According to ML-r²SCAN, SrPtTeO6 (No. 149) has a maximum g33 over all directions of 28 mV m/N.
According to ML-r2SCAN+rVV10 and r2SCAN, SO(PuO3)2 (No. 36) has a maximum g33 over all directions of 59 mV m/N.
At the ML-r²SCAN level, Y3CuGeS7 (No. 173) shows a maximum g33 over all directions of 231 mV m/N.
At the ML-r2SCAN+U and HSE06 level, Ba6Ta2GaFeO14 (P1) shows a maximum g33 over all directions of 35 mV m/N.
According to ML-r2SCAN+rVV10 and r2SCAN, BaMg7Te8 (barium magnesium telluride) (No. 216) has a maximum g33 over all directions of 106 mV m/N.
According to ML-r2SCAN+U and HSE06, Mg2MnTiO5 (magnesium manganese titanium oxide) (No. 46) has a maximum g33 over all directions of 50 mV m/N.
According to ML-r²SCAN, Sc2In4Ni3O12 (scandium indium nickel oxide) (No. 30) has a maximum g33 over all directions of 16 mV m/N.
According to ML-r²SCAN, Ba2Sb2O5 (No. 20) has a maximum g33 over all directions of 17 mV m/N.
At the ML-r²SCAN level, dysprosium arsenate (No. 152) shows a maximum g33 over all directions of 18 mV m/N.
According to ML-r²SCAN, RhCuSc4S8 (rhodium copper scandium sulfide) (No. 160) has a maximum g33 over all directions of 15 mV m/N.
According to ML-r²SCAN, Mg4O(PO4)2 (No. 4) has a maximum g33 over all directions of 49 mV m/N.
According to ML-r²SCAN, Sr2LaVN4 (strontium lanthanum vanadium nitride) (No. 31) has a maximum g33 over all directions of 216 mV m/N.
At the ML-r2SCAN+rVV10 and r2SCAN level, BTe (No. 187) shows a maximum g33 over all directions of 36 mV m/N.
According to ML-r2SCAN+rVV10 and r2SCAN, AgBi5O8 (silver bismuth oxide) (No. 216) has a maximum g33 over all directions of 26 mV m/N.
According to ML-r2SCAN+rVV10 and r2SCAN, Rb2Br2 (P-62m) has a maximum g33 over all directions of 172 mV m/N.
At the ML-r²SCAN level, Li8N2S (No. 109) shows a maximum g33 over all directions of 50 mV m/N.
At the ML-r2SCAN+rVV10 and r2SCAN level, Al2BiP (aluminum bismuth phosphide) (No. 122) shows a maximum g33 over all directions of 11 mV m/N.
At the ML-r2SCAN+rVV10 and r2SCAN level, ordered AlSb0.75As0.25 (No. 121) shows a maximum g33 over all directions of 11 mV m/N.
At the ML-r²SCAN level, Pb2NiO(SeO3)2IF (P21) shows a maximum g33 over all directions of 105 mV m/N.
At the ML-r²SCAN level, ordered Mg0.25Cd0.25Zn0.5S (No. 121) shows a maximum g33 over all directions of 52 mV m/N.
At the ML-r²SCAN level, Y3Sb5O12 (I-43m) shows a maximum g33 over all directions of 21 mV m/N.
According to ML-r2SCAN+U and HSE06, CaLaMnZrO6 (P1) has a maximum g33 over all directions of 16 mV m/N.
At the ML-r²SCAN level, boron oxide (No. 173) shows a maximum g33 over all directions of 50 mV m/N.
According to ML-r2SCAN+U and HSE06, Sr3BeMn2O8 (strontium beryllium manganese oxide) (No. 99) has a maximum g33 over all directions of 18 mV m/N.
At the ML-r2SCAN+rVV10 and r2SCAN level, KSmSiS4 (No. 19) shows a maximum g33 over all directions of 11 mV m/N.
At the ML-r2SCAN+U and HSE06 level, Mg2GaReO6 (magnesium gallium rhenium oxide) (No. 146) shows a maximum g33 over all directions of 38 mV m/N.
At the ML-r2SCAN and HSE06 level, Dy3MnGaS7 (dysprosium manganese gallium sulfide) (No. 173) shows a maximum g33 over all directions of 91 mV m/N.
According to ML-r2SCAN+rVV10 and r2SCAN, ordered Hg0.5Zn0.5S (No. 160) has a maximum g33 over all directions of 69 mV m/N.
At the ML-r²SCAN level, Na4Al3Si3O12F (No. 218) shows a maximum g33 over all directions of 70 mV m/N.
At the ML-r2SCAN+U and HSE06 level, CaScMo2O8 (I-4) shows a maximum g33 over all directions of 37 mV m/N.
At the ML-r2SCAN+rVV10 and r2SCAN level, Mg2HfSe4 (magnesium hafnium selenide) (No. 91) shows a maximum g33 over all directions of 5 mV m/N.
According to ML-r²SCAN, ordered Ba2.25Sr0.75La4O9 (No. 155) has a maximum g33 over all directions of 6 mV m/N.